formula; functional; remark; energy of formation [eV atom⁻¹]
melt-quenched amorphous Te0.68Zr0.2W0.12; ML-r2SCAN+rVV10; a learned potential made the glass; -0.3